Surrogate-model predictions

Within ML-predicted r2SCAN, the In–vacancy pair moving on the C sublattice in 4H-silicon carbide (P6₃mc) (singly negative) is found to have a migration barrier of 5.23 eV.